# Machine-learning estimates for materials that may not exist

zinc oxide (0001) contacted by α-FeSi₂ was studied in ML-r²SCAN, where its γ_int equals -2.08 J/m2.
Within ML-r²SCAN, cubic Sc₄C₂N (space group Fd3̄m) (remark: without LO-TO splitting) is found to have a highest-frequency Γ mode without LO–TO splitting of 645 cm^-1.
Within ML-r2SCAN with HSE06 band edges, diamond(100) contacted by YZn₁₂ (remark: this method failed a lab check) is found to have a Schottky barrier to the conduction band of 4.58 eV.
aluminum nitride (101̄0) contacted by Zr₃Ir was studied in ML-r2SCAN with HSE06 band edges (remark: this method failed a lab check), where its Schottky barrier to the conduction band equals 2.57 eV.
triclinic Ga₃Ca₅CsSb₂As₆ (space group P1̄) was studied in ML-r2SCAN+rVV10, where its bulk elastic modulus equals 40.2 GPa.
A H interstitial in orthorhombic Al₂SiO₅ (space group Pnnm) was studied in an ML model of the study of a defect (r2SCAN, against HSE06's band edges) (remark: further charges may be stable), where its defect formation energy (DFE) with EF at the center of the band gap, under defect-favoring growth conditions equals 1.28 eV.
Within ML-r²SCAN, rhombohedral PtPd₂Zn₆Al₃Zr₆ (space group R3̄m) is found to have a predicted bandgap of 0.00 eV.
Within ML-GGA-PBEsol, a neutral missing Ca atom in monoclinic Ag₆CoInMn₂Ca₂ (space group Pm) (μ_Ca at the Ca-rich limit) is found to have a formation energy of 2.29 eV.
Within ML-DD-RSH-CAM, Ga-site vanadium in tetragonal GaCa₂BaO₄F (space group I4/mcm) (remark: further charges may be stable) is found to have an E(0/−) - E_VBM of 6.09 eV.
Within ML-r²SCAN, orthorhombic TaBe₃N₃ (space group Amm2) is found to have an electronic contribution to the dielectric constant from r2SCAN of 8.5.
monolayer GeS on WSi2(110) was studied in ML-r2SCAN+rVV10, where its work per unit area to rigidly separate the interface equals 1.59 J/m2.
amorphous Al47Hf41Si12 oxide was studied in ML-r2SCAN with HSE06's shift (remark: a learned potential made the glass; this method failed a lab check), where its predicted Tauc bandgap Eg equals 5.86 eV.
The (201̄) surface plane of monoclinic W₂ZrKTe₃ (space group P2₁/m) was studied in ML-r2SCAN+rVV10, where its work function φ equals 3.48 eV.
Within ML-r2SCAN+U, monoclinic Ta₃HfCu₃O₁₁ (space group Cc) is found to have a bulk elastic modulus of 190 GPa.
Within ML-r2SCAN+rVV10, cubic xenon(110) on B3 beryllium telluride (110) (remark: this method failed a lab check) is found to have a W_sep of 0.12 J/m2.
Within ML-r²SCAN, orthorhombic Nb₂TaO₇F (space group Pmmn) is found to have a bulk elastic modulus of 183 GPa.
Within ML-DD-r2SCANH with spin-orbit coupling, tetragonal In₂BaTe₄ (space group I4̄) is found to have a predicted bandgap of 2.00 eV.
Within ML-r²SCAN, the (112) surface plane of orthorhombic Ca₅Ge₂P₂ (space group Cmce) is found to have an adsorption energy E_ads of S at the r2SCAN level of -2.38 eV.
Se-doped Ta at 650 K was studied in ML-r²SCAN, where its grain boundary segregation free energy equals -1.68 eV.
Within ML-HSE, HgIn2S4 (space group I-42m) is found to have a predicted bandgap of 1.95 eV.
The (101̄) surface plane of monoclinic AlPd₃Sr₃ (space group C2/m) was studied in ML-r²SCAN, where its work function φ equals 2.55 eV.
C7H14Cl2N6OSe2 (space group P-1) was studied in ML-r2SCAN+rVV10, where its effective mass of holes equals 7.3 m_0.
Within ML-r2SCAN+rVV10, the bismuth selenide monolayer/Ta₂Se interface is found to have a work per unit area to rigidly separate the interface of 0.33 J/m2.
monoclinic RhSiTe (space group P2₁/c) was studied in ML-HSEsol, where its static k value equals 24.2.